Learned estimates of DFT results for possibly hypothetical materials

With ML-r2SCAN on a learned potential's paths, we obtain for O migration by the vacancy mechanism in Pb3Sn2O7 (Ccce) (path: the easiest) a diffusion barrier of 0.51 eV.